Estimates from a network trained on simulations for known or invented materials (not calculations).

We ran ML-r2SCAN+rVV10 on the Ta (111)/1L Bi2Se3 junction and found that its unrelaxed work of separation is 5.85 J/m².
We ran ML-r2SCAN+rVV10 on the IrTe2/1L WSe2 junction and found that its unrelaxed work of separation is 0.32 J/m².
We ran ML-r2SCAN+rVV10 on the Cu3Au (111)/1L SnO junction and found that its unrelaxed work of separation is 1.19 J/m².
When the Cd (10-10)/1L BiOBr junction is calculated with ML-r2SCAN+rVV10, the unrelaxed work of separation is 0.28 J/m².
We ran ML-r2SCAN+rVV10 on monolayer h-BN on TiSe2 and found that its unrelaxed work of separation is 0.26 J/m².
When the ZrC (100)/1L GeSe junction is calculated with ML-r2SCAN+rVV10, the unrelaxed work of separation is 1.03 J/m².
We ran ML-r2SCAN+rVV10 on the NbSe2/1L MoSe2 junction and found that its unrelaxed work of separation is 0.32 J/m².
When the NiSi2 (111)/1L WSSe (Se side down) junction is calculated with ML-r2SCAN+rVV10, the unrelaxed work of separation is 0.36 J/m².